Machine-learning estimates, not calculations

formula	functional	remark	interfacial work of separation [J m-2]
Fm-3m NbN(100) on Im-3m W(110)	ML-predicted r2SCAN+rVV10	-	3.77
Cu₃Au(111)/TiO₂(101) (rutile type)	ML-predicted r2SCAN+rVV10	this method failed a lab check: a work of adhesion's change between two substrates	1.18
tetragonal Sn(110)/hexagonal K₃Bi(101̄0) interface	ML-predicted r2SCAN+rVV10	this method failed a lab check: work of separation	0.69
Sc(0001)/CrB-type YSi(010)	ML-predicted r2SCAN+rVV10	this method has passed no lab check, and failed one on pairs that react	2.05
cubic YPd₃(111)/trigonal Ti₃O(0001) interface	ML-predicted r2SCAN+rVV10	-	4.26
Pm-3m HoTl(110) on Pm-3m LaAlO3(110)	ML-predicted r2SCAN+rVV10	this method failed a lab check: work of separation	2.07
Cmcm TaB(111) on I-42d CaGeN2(100)	ML-predicted r2SCAN+rVV10	this method failed a lab check: work of separation	3.57
P-3m1 Ta2C(01-11) on Fd-3m Si(100)	ML-predicted r2SCAN+rVV10	this method failed a lab check: work of separation	2.93